Machine-learning estimates, not calculations

the RuSi (110)/Pt (001) interface was studied in surrogate r2SCAN+rVV10 (remark: this method has passed no lab check, and failed one on pairs that react), where its ideal work of separation equals 4.2 J m-2.